crystal; space group; system; method; remark; result
ZrY3N4; Cmmm; (2 0 1) slab; ML-r²SCAN; -; work function 1.71 eV
glassy tantalum strontium silicon oxide (Ta0.48Sr0.33Si0.19O1.91); -; -; ML-r²SCAN; a learned potential made the glass; predicted gap with tail states 3.97 eV
NdN; Fm-3m; (100) surface; ML-r²SCAN; 4f levels left out; ionization energy 3.10 eV
HfPtZn2; F-43m; -; ML-r²SCAN; without LO-TO splitting; top optical phonon 184 cm-1
Ba4SrGaAl5; P-6m2; -; ML-r²SCAN; -; energy of formation -0.31 eV/atom
Hf2InCu2Bi3O12; Pm; -; ML-HSE06; -; predicted band gap 2.55 eV
Ba4SrO5; I4/m; N on O's site, in the growth that favours it most; ML-r2SCAN with HSE06 band edges; further charges may be stable; formation energy with Fermi level in mid gap 1.13 eV
TbAl2Si2; P-3m1; (10-11) slab; ML-r2SCAN+rVV10; -; work function 3.56 eV